| compound | space group | theory | net magnetization [μB per atom] |
|---|---|---|---|
| Ca16HfGe7O32 | No. 1 | ML-r2SCAN | 0.000 |
| Cd4Te3S | No. 25 | ML-HSE06+D3 | 0.000 |
| Ca6Cd2Hg2Se5O5 | No. 1 | ML-r2SCAN | 0.000 |
| Zr5Si2TeAsS3 | No. 99 | ML-r2SCAN | 0.000 |